{"formula": "InMnY3S7", "sg": "P63, hexagonal", "case": "at 300 K", "xc": "ML-DFT (r2SCAN)", "lattice contribution to thermal conductivity in the isotopically pure limit [W m-1 K-1]": 1.31}
{"formula": "a-ZrO2 with a Rh3Si overlayer", "xc": "ML-DFT (r2SCAN)", "remark": "a learned potential made the glass", "unrelaxed W_ad [J/m^2]": 1.59}
{"formula": "ZnPdMg2Sb", "sg": "P21/m, monoclinic", "xc": "ML-DFT (r2SCAN)", "plasma frequency [eV]": 4.02}
{"formula": "InScBi2O6", "sg": "R3, rhombohedral", "case": "at 300 K", "xc": "ML-DFT (r2SCAN)", "lattice contribution to thermal conductivity in the isotopically pure limit [W m-1 K-1]": 2.97}
{"formula": "Cs5Rb6Zn3NiH21", "sg": "Cc", "case": "(010) surface", "xc": "ML-DFT (r2SCAN)", "ionisation energy [eV]": 3.56}
{"formula": "MoCrF7", "sg": "P31c, trigonal", "xc": "ML-r²SCAN+U", "average electron effective mass [m0]": 7.5}
{"formula": "(100)-oriented Ni2NH2F3 surface", "sg": "C2, monoclinic", "xc": "ML-DFT (r2SCAN)", "ionisation energy [eV]": 5.11}
{"formula": "(113)-oriented ScSb2O3F3 surface", "sg": "P-1, triclinic", "xc": "ML-DFT (r2SCAN)", "ionisation energy [eV]": 6.48}
{"formula": "amorphous Hf90Te10 oxide", "xc": "ML-DFT (r2SCAN)", "remark": "a learned potential made the glass", "ε_s": 18.9}
{"formula": "AuMg2", "sg": "I4/mcm, tetragonal", "xc": "ML-DFT-PBEsol", "electrical resistivity at 300 K [μΩ·cm]": 8.0}
{"formula": "(110)-oriented InNaTe2 surface", "sg": "I4/mcm, tetragonal", "xc": "ML-DFT (r2SCAN)", "ΔE_ads(NH3) at the r²SCAN level [eV]": -0.66}
{"formula": "Al5NiSc", "sg": "P4/mmm, tetragonal", "xc": "ML-DFT-PBEsol", "B_0 [GPa]": 104}